Surrogate-model predictions

When the Be_i defect as a nearest neighbour of the Mn_i defect in germanium is calculated with ML-HSE06, the complex binding energy for total charge +1 is 1.16 eV. When a complex of Br in place of one O atom and Sn replacing a Hf atom in monoclinic HfO2 is calculated with surrogate HSE06 (remark: shallow levels aren't counted), the transition level above valence band (+3/+1) is 0.68 eV.